Surrogate-model predictions

Ce(001) on NiGe(210) (MnP structure); ML-r²SCAN+rVV10 (remark: this method has passed no lab check, and failed one on pairs that react); interfacial work of separation: 3 J m⁻²
cubic LaZn (110)/cubic Sc$_4$C$_3$ (110); ML-r²SCAN+rVV10 (remark: this method failed a lab check: work of separation); interfacial work of separation: 2.2 J m⁻²
Fm-3m Au(100) on P63/mmc CaIn2P2(0001); ML-r²SCAN+rVV10 (remark: this method failed a lab check: work of separation); interfacial work of separation: 2.4 J m⁻²
monoclinic Cu$_6$Sn$_5$ (100)/tetragonal AlInP$_2$ (100) [zincblende (110)]; ML-r²SCAN+rVV10 (remark: this method failed a lab check: work of separation); interfacial work of separation: 1.2 J m⁻²
hexagonal chromium aluminum carbide (10$\bar{1}$0)/cubic triiron aluminide (110); ML-r²SCAN+rVV10; interfacial work of separation: 3.6 J m⁻²
Pbam Y4C5(100) on Pmmn CuTe(001); ML-r²SCAN+rVV10; interfacial work of separation: 1.2 J m⁻²
CuZn (110) deposited on fluorite-type cadmium fluoride (110); ML-r²SCAN+rVV10 (remark: this method failed a lab check: a work of adhesion's change between two substrates); interfacial work of separation: 1.1 J m⁻²
cubic iron (110)/hexagonal nickel nitride (0001); ML-r²SCAN+rVV10; interfacial work of separation: 4.9 J m⁻²
rhombohedral PdCoO$_2$ (01$\bar{1}$2)/hexagonal tantalum diboride (10$\bar{1}$1); ML-r²SCAN+rVV10; interfacial work of separation: 2.2 J m⁻²
P-3m1 Li2CeP2(0001) on R-3c Al2O3(11-23); ML-r²SCAN+rVV10; interfacial work of separation: 1.6 J m⁻²
titanium disilicide (021) (Cmcm)/tungsten (110) (Im$\bar{3}$m); ML-r²SCAN+rVV10; interfacial work of separation: 4.3 J m⁻²
I-4 ZnIn2Se4(100) on Pm-3m RbMnF3(100); ML-r²SCAN+rVV10; interfacial work of separation: 0.3 J m⁻²
Fm-3m ZrN(100) on Cmce KO(111); ML-r²SCAN+rVV10 (remark: this method failed a lab check: work of separation); interfacial work of separation: 0.4 J m⁻²
tetragonal niobium arsenide (001)/orthorhombic FeAl$_6$ (111); ML-r²SCAN+rVV10; interfacial work of separation: 3.9 J m⁻²
Cmcm Hf3AlN(010) on F-43m ScAuSn(110); ML-r²SCAN+rVV10 (remark: this method failed a lab check: work of separation); interfacial work of separation: 3.5 J m⁻²
cubic yttrium dihydride (110)/rhombohedral Sb$_2$TeSe$_2$ (0001); ML-r²SCAN+rVV10 (remark: this method failed a lab check: work of separation); interfacial work of separation: 1 J m⁻²